Estimated by a model fitted to DFT

According to ML-predicted r²SCAN+rVV10, trigonal hafnium ditelluride (0001) on a tetragonal dititanium nitride (110) substrate has an interfacial work of separation of 1.9 J/m2.

According to ML-predicted r²SCAN+rVV10, hexagonal titanium(10-11) on a cubic gold(110) substrate has an interfacial work of separation of 4.3 J/m2.

At the ML-predicted r²SCAN+rVV10 level, P4/mmm NbIr(110) on Fm-3m GeTe(110) (remark: this method failed a lab check: work of separation) shows an interfacial work of separation of 2.8 J/m2.

According to ML-predicted r²SCAN+rVV10, P-31c Ti6O(0001) on Fm-3m Al(111) has an interfacial work of separation of 3.7 J/m2.